crystal	symmetry	system	functional	remark	result
AlMgO4Sc	P4_122	-	ML-r2SCAN, quasi-harmonic to first order	-	αV/3 at 300 K (r2SCAN) 6.1 ×10⁻⁶ K⁻¹
BaNb2O4	Pbcm	-	ML-r2SCAN, quasi-harmonic to first order	-	αV/3 at 300 K (r2SCAN) 6.1 ×10⁻⁶ K⁻¹
LaSn3SbSe9	Fdd2	-	ML-r2SCAN+rVV10	-	effective mass of holes 2.75 m_0
solid solution of niobium in molybdenum at a temperature of 600 K	-	-	ML-r²SCAN	-	intergranular segregation free energy -0.13 eV
BL PdTeBr2	-	-	ML-r2SCAN+rVV10	this method failed a lab check	interlayer separation energy 0.294 J m⁻²
tetragonal HfO2(100)/triclinic CaGe2O5(10-1) junction	-	-	ML-r2SCAN+rVV10 with HSE06 band edges	-	valence-band offset (film minus the substrate) -0.10 eV
AlCa2MoO6	P2_1/c	-	ML-r2SCAN+U	-	effective mass of holes 5.7 m_0
HgMnO12Te3	P2	(103) slab, from the bulk band edges	ML-HSE	-	ionization potential 9.00 eV
ReFeNi2	C2/m	-	ML-r²SCAN	-	estimated energy gap 0.00 eV
MgTaZn6	Fm-3m	-	ML-GGA-PBEsol	-	modulus of rigidity (G) 51 GPa
CeK2Li2S4	C2/m	-	ML-r2SCAN+rVV10	-	estimated energy gap 1.31 eV
Ba3Cu4Si2	C2/m	(31-2) slab	ML-r2SCAN+rVV10	-	work function 2.85 eV
SiO2–Ta2O5–Al2O3 glass (80.2 mol% SiO2, 14.4 mol% Ta2O5, 5.4 mol% Al2O3)	-	-	ML-r²SCAN	a learned potential made the glass	estimated band gap (tail states included) 3.90 eV
C15H19NO3	P2_1	O diffusion via vacancies, ion charge: -2, path: the easiest	ML-HSE06 on a learned potential's paths	-	barrier height for migration 1.20 eV
CdGeK2O4	Pca2_1	-	ML-r²SCAN	-	εs 8.2
B2 VTc(110)/tetragonal TeO2(101) contact	-	-	ML-r2SCAN+rVV10 with HSE06 band edges	this method failed a lab check	electron injection barrier 1.59 eV
orthorhombic O5Sm2Ti	-	at 300 K	ML-r²SCAN	-	lattice thermal conductivity κ_pure of isotopically pure material 6.4 W/m·K
La2Rh2Sn	P4/mbm	-	ML-r²SCAN	-	bulk resistivity at room temperature 102 micro-ohm cm
TmSnTe	I4/mmm	(001) surface	ML-RPBE	-	RPBE adsorption energy of N 0.62 eV
stannous sulfide	Pnma	Cu at an interstitial site (Cu_i), in the growth that favours it most	ML-r2SCAN+rVV10 with HSE06 band edges	further charges may be stable	defect formation enthalpy with the Fermi energy at midgap 1.03 eV
ZrO2-SiO2-TiO2 glass (molar ratio 84:10:6)	-	-	ML-r2SCAN+rVV10	a learned potential made the glass	mass density ρm 5.12 g cm⁻³
SrSnO3/YScO3, strained to PbSnO3 (001)	-	-	an ML model of a dielectric-dependent hybrid + spin-orbit coupling	this method failed a lab check	valence-band offset (first layer minus the second layer) -0.75 eV
Al8Ir24Si21V3	P4_1	(100) slab	ML-r²SCAN	-	surface energy γ 1.92 J m⁻²
Cr2Cl5	C2/c	-	ML-r2SCAN+U	without LO-TO splitting	highest phonon wavenumber at q = 0 (without LO–TO splitting) 368 cm⁻¹
amorphous Zr54H26Si20 at 1.668 g/cm³	-	-	ML-r2SCAN+rVV10	a learned potential made the glass	energy of formation from the elements -0.52 eV per atom
C4H12CaN10Se2	P2_1/c	-	ML-HSE	-	estimated energy gap 4.35 eV
Cu2MoO7Se	P2_1/c	-	ML-r2SCAN+rVV10	-	electron effective mass 10.6 m_0
Si0.63Al0.34Y0.03O1.32N0.33 glass	-	-	an ML model of a learned potential	-	ρ_mass 2.69 g cm⁻³
As11Si15	P2/m	(101) slab, from the bulk band edges	ML-r²SCAN	-	ionization potential 5.15 eV
CaIn3La	Cmcm	-	ML-r²SCAN	-	estimated energy gap 0.00 eV
PtTe2 monolayer in contact with In(101)	-	-	ML-r2SCAN+rVV10	-	unrelaxed work of adhesion 0.57 J m⁻²
In0.3125Al0.6875As/In0.5625Al0.4375As on InAs(001)	-	-	ML-HSE06 + spin-orbit coupling	this method failed a lab check	valence-band offset (first layer minus the second layer) -0.01 eV